Estimates, from a fitted model

ML-estimated fundamental band gap [electron volts]:
Os₀.₂Ge₀.₈S₂ | 1.97
CsTaNb₂O₈ | 3.57
BaO₀.₃S₀.₇ | 3.45
PtFeCa₂O₆ (space group P2₁/c) | 0.63
Fe₀.₀₉₇Mg₀.₈₇₃Ga₁.₉₈O₄ (space group Fd-3m) | 4.03
As₂O | 1.86
Tb0.7Ho0.3S1.9 | 1.71
Cs₁.₄K₀.₆NaTbCl₆ | 6.52
Bi₂InO₄Cl | 2.40
CuSi₀.₇Ge₀.₃O₃ | 3.32
TiAgYS₄ (space group Imma) | 0.97
Tl2SBr6 | 2.16
Cd₀.₉₃₅₂Pr₀.₀₅₄₆Bi₀.₀₁₃₆Se₀.₉₉₆₆ | 1.83
K₂MgS₂O₆ | 6.52
Bi₂InS₄I | 1.47
Y0.2Sc0.8N | 1.32